Estimated by a model fitted to DFT

{"formula": "AlB2-type ThNi2(0001) on a hexagonal Ti(0001) substrate", "xc": "ML-predicted r2SCAN+rVV10", "work per unit area to separate the interface into two free surfaces [J/m2]": 4.8}
{"formula": "Pnma Mg2SiO4(101) on P-4m2 AlGaAs2(001) [zincblende (100)]", "xc": "ML-predicted r2SCAN+rVV10", "work per unit area to separate the interface into two free surfaces [J/m2]": 1.5}
{"formula": "L12-ordered CuAu3(100) on an orthorhombic CaSnO3(010) substrate", "xc": "ML-predicted r2SCAN+rVV10", "remark": "this method failed a lab check: work of separation", "work per unit area to separate the interface into two free surfaces [J/m2]": 1.7}
{"formula": "rhombohedral Bi4Se3(0001) on an orthorhombic GeSe(001) substrate", "xc": "ML-predicted r2SCAN+rVV10", "remark": "this method failed a lab check: work of separation", "work per unit area to separate the interface into two free surfaces [J/m2]": 0.3}
{"formula": "body-centered cubic Li(100) on a tetragonal Ir3Si(110) substrate", "xc": "ML-predicted r2SCAN+rVV10", "work per unit area to separate the interface into two free surfaces [J/m2]": 3.5}
{"formula": "tetragonal NbP(101) on a tetragonal Ag2BaGeS4(110) substrate", "xc": "ML-predicted r2SCAN+rVV10", "remark": "this method failed a lab check: work of separation", "work per unit area to separate the interface into two free surfaces [J/m2]": 1.6}
{"formula": "body-centered cubic Na(110) on a cubic YB12(110) substrate", "xc": "ML-predicted r2SCAN+rVV10", "work per unit area to separate the interface into two free surfaces [J/m2]": 1.5}
{"formula": "tetragonal TiH2(101) on an orthorhombic Y4C5(010) substrate", "xc": "ML-predicted r2SCAN+rVV10", "work per unit area to separate the interface into two free surfaces [J/m2]": 2.3}